1. CuNiO₂ (Cmmm, No. 65): ML-r2SCAN+U estimated bandgap energy 0.62 eV
2. Zn₂Ga₂Bi (I4/mmm, No. 139): ML-r2SCAN estimated bandgap energy 0.00 eV
3. NiPt4Al (Cmmm): ML-r2SCAN estimated bandgap energy 0.00 eV
4. NaScMn₂O₆ (Pmma, No. 51): ML-r2SCAN+U estimated bandgap energy 1.25 eV
5. Pd₇Te (Fm-3m, No. 225): ML-r2SCAN+rVV10 estimated bandgap energy 0.00 eV
6. CaO₂ (I4/m, No. 87): ML-r2SCAN estimated bandgap energy 3.60 eV
7. MnAlZnGaO5 (P21/m): ML-r2SCAN estimated bandgap energy 1.06 eV
8. Cu2MgSiTe4 (Pc): ML-r2SCAN estimated bandgap energy 1.10 eV
9. Hf₃Ru (Cmcm, No. 63): ML-r2SCAN estimated bandgap energy 0.00 eV
10. AlMo₃N₉ (P6mm, No. 183): ML-r2SCAN estimated bandgap energy 0.00 eV
11. Nb₂MnNi₉ (Cm, No. 8): ML-r2SCAN estimated bandgap energy 0.00 eV
12. Y₂Ho₂Zn₂Sb₅ (P3m1, No. 156): ML-r2SCAN+rVV10 (remark: 4f levels left out) estimated bandgap energy 0.00 eV
13. Ba₂Cu₂PtO₆ (R-3m, No. 166): ML-r2SCAN estimated bandgap energy 0.22 eV
14. YGeF₇ (P2₁/c, No. 14): ML-r2SCAN estimated bandgap energy 7.19 eV
15. Rb₂VOF₅ (Cm, No. 8): ML-r2SCAN estimated bandgap energy 3.38 eV
16. Zr₂Pd₁₂Te₇ (P-3, No. 147): ML-r2SCAN estimated bandgap energy 0.00 eV